Output of a DFT surrogate (not calculations)

ML-hybrid DFT (HSE06) run on AcB3O6 (#15) (remark: without LO-TO splitting) finished: highest zone-center phonon = 1452 cm⁻¹
ML-DFT (r2SCAN) run on Na2MoO6Te (#198) (remark: without LO-TO splitting) finished: highest zone-center phonon = 920 cm⁻¹
ML-r2SCAN+rVV10 run on NbBaLiTe4 (#82) (remark: without LO-TO splitting) finished: highest zone-center phonon = 315 cm⁻¹
ML-DFT (r2SCAN) run on Ti9Ba3O2 (#7) (remark: without LO-TO splitting) finished: highest zone-center phonon = 484 cm⁻¹
ML-hybrid DFT (HSE06) run on Ho14Pb3S24 (#5) (remark: without LO-TO splitting) finished: highest zone-center phonon = 340 cm⁻¹
ML-PBE0 run on LuBO3 (lutetium borate) (#74) (remark: without LO-TO splitting) finished: highest zone-center phonon = 1327 cm⁻¹
ML-r2SCAN+rVV10 run on NpS3 (Cmcm) (remark: without LO-TO splitting) finished: highest zone-center phonon = 468 cm⁻¹
ML-r2SCAN+U run on CdIn2P4O14 (#2) (remark: without LO-TO splitting) finished: highest zone-center phonon = 1237 cm⁻¹